# Neural-network predictions for materials that may not exist (not simulated directly)

ML-r2SCAN with HSE06 band edges run on Mg3La on 6H-SiC(0001) (remark: this method failed a lab check) finished: n-type Schottky barrier height = 0.85 eV